At the ML-r²SCAN level, Fe2SnGe (P3m1) shows a K_0 of 96 GPa.
At the ML-r²SCAN level, Y2FeCuNi3Ge5 (P1) shows a K_0 of 121 GPa.
According to ML-r²SCAN, Sc6Mn2In (P-4m2) has a K_0 of 61 GPa.
At the ML-GGA-PBEsol level, Zr2GaAs2Ir (P2/c) shows a K_0 of 136 GPa.
At the ML-r2SCAN+D4 level, HfO(SeO3) (Pnma) shows a K_0 of 69 GPa.
At the ML-r²SCAN level, Ni6Cu8In (Fmmm) shows a K_0 of 173 GPa.
According to ML-r2SCAN+rVV10, Tl2Mn3Po4 (Ibam) has a K_0 of 22.5 GPa.
At the ML-r²SCAN level, Ti5PtZn4 (P4/mmm) shows a K_0 of 131 GPa.
At the ML-r²SCAN level, KMg16SbSe15S3 (Cmcm) shows a K_0 of 50.9 GPa.
At the ML-r²SCAN level, YPd2Zn2 (P21/m) shows a K_0 of 107 GPa.
At the ML-GGA-PBEsol level, the Ti-Ta-Mo compound Ti2TaMo2 (P4/mmm) shows a K_0 of 181 GPa.
According to ML-r2SCAN+U, Mn3Sc3TiSbO12 (P213) has a K_0 of 158 GPa.